Learned estimates of DFT results.

| Compound | Space group | Case | Theory | Ionization energy [eV] |
|---|---|---|---|---|
| Mo3YKO8 (10-17) | R-3m | - | ML-r2SCAN+rVV10 | 4.32 |
| Be3MgTe4 (100) | P-43m | - | ML-r2SCAN+rVV10 | 5.61 |
| K3S2H (011) | P2_1/c | - | ML-r2SCAN+rVV10 | 2.93 |
| C7H6FNO (100) | P2_1/c | - | ML-r2SCAN+rVV10 | 5.57 |
| Rb4Tl6Sb8As12Pd3S38 | P-1 | (011) surface | ML-r2SCAN+rVV10 | 5.13 |
| Ca2OS (001) | P2_1/m | - | ML-r²SCAN | 4.53 |
| Nb2CuO6 (001) | C2/m | - | ML-r2SCAN+U+rVV10 | 7.42 |
| NaScO2 | R-3m | (10-14) surface | ML-r²SCAN | 4.97 |
| Mo3Al2PaNaO15 (011) | P2_1/c | - | ML-GGA-PBEsol | 7.47 |
| Na3Mg3Te6As7 | P-42m | (001) surface | ML-r2SCAN+rVV10 | 4.20 |
| HgAgTeBr (001) | Pmma | - | ML-r²SCAN | 5.92 |
| AuCuCs2 (110) | Fm-3m | - | ML-r²SCAN | 2.50 |
| HgSb2Te2S2 (001) | Pnma | - | ML-r²SCAN | 5.35 |
| C3H7ClN8 (100) | P-1 | - | ML-r2SCAN+rVV10 | 6.32 |
| Nb4PbSr23O32 (11-1) | Cm | - | ML-r²SCAN | 2.24 |
| BeLi2SiS4 (010) | Pmn2_1 | - | ML-r2SCAN+rVV10 | 5.98 |
| SrNb2O6 | Pnna | (100) surface | ML-r²SCAN | 6.47 |
| NaAl2VN4 | I-42m | (110) surface | ML-r²SCAN | 4.70 |
| GaK3Se3 (0001) | P6_3/m | - | ML-r²SCAN | 4.71 |
| Rb6TaNbSe8 | Fdd2 | (010) surface | ML-r2SCAN+rVV10 | 4.03 |
| Mg8Na3Ge9SbO30 (10-11) | P3m1 | - | ML-r²SCAN | 6.08 |
| Mg2GeTe4 (010) | P1 | - | ML-r2SCAN+rVV10 | 5.49 |
| Ba3ZnGe2 | P21/c | (10-1) surface | ML-r2SCAN+rVV10 | 2.24 |
| Mg2ZnO4 (311) | Fd-3m | - | ML-r²SCAN | 5.26 |
| AcSiSe3 | R-3 | (0001) surface | ML-r2SCAN+rVV10 | 6.29 |
| FeMg2NaTe4 (100) | C2/m | - | ML-r2SCAN+rVV10 | 5.11 |
| Na5ICl4 | R-3m | (01-12) surface | ML-r2SCAN+D4 | 5.30 |
| PtFeRbO4 (101) | Imma | - | ML-r²SCAN | 2.84 |
| Sn3TeO2 (100) | P2_1/c | - | ML-r2SCAN+rVV10 | 4.64 |
| Bi2S3 | R-3m | (0001) surface | ML-r2SCAN+rVV10 | 6.55 |
| Lu(ClO4)3·3H2O (111) | P-1 | - | ML-r2SCAN+rVV10 | 8.16 |
| TiHfSiO6 (010) | P2_12_12 | - | ML-r2SCAN+U | 8.04 |